Estimates for ideal, clean interfaces

orthorhombic BaPd(010) grown on sulvanite-type Cu3VSe4(110) by ML-estimated r²SCAN+rVV10 (remark: this method failed a lab check: work of separation) → work of separation W_sep 1.4 J/m²
fcc Co(100) grown on β′-NbRu(110) by ML-estimated r²SCAN+rVV10 → work of separation W_sep 4.82 J/m²
hexagonal Na3Sb(10-10) grown on orthorhombic Al4CO4(110) by ML-estimated r²SCAN+rVV10 → work of separation W_sep 1.29 J/m²
Cmce Ga(111) on P21/c As2Se3(010) by ML-estimated r²SCAN+rVV10 (remark: this method failed a lab check: work of separation) → work of separation W_sep 0.67 J/m²
hexagonal Co(0001) grown on rhombohedral Bi2Se3(0001) by ML-estimated r²SCAN+rVV10 (remark: this method failed a lab check: work of separation) → work of separation W_sep 1.06 J/m²
tetragonal CrO2(110) grown on zinc-blende ZnTe(110) by ML-estimated r²SCAN+rVV10 (remark: this method failed a lab check: work of separation) → work of separation W_sep 1.02 J/m²
cubic YSe(100) grown on cubic ScSb(100) by ML-estimated r²SCAN+rVV10 → work of separation W_sep 1.41 J/m²
tetragonal AgInS2(110) grown on cubic GeTe(100) by ML-estimated r²SCAN+rVV10 → work of separation W_sep 0.61 J/m²